Crystal & Space group & Functional & Result \\
\hline
hexagonal barium arsenide BaAs & P$\bar{6}$m2 & ML-r²SCAN & r²SCAN bandgap excluding SOC 0.4 eV \\
hexagonal Hf$_6$Ta$_{15}$Si$_2$Ge$_{12}$ & P6$_3$mc & ML-r²SCAN & longitudinal sound velocity v$_L$ 5.0 km s⁻¹ \\
tetragonal intermetallic ThRh$_2$Sn$_2$ & I4/mmm & ML-r²SCAN & Young's modulus (Y) 99 GPa \\
ZnRh3S8 & P2/c & ML-r²SCAN & Young's modulus (Y) 132 GPa \\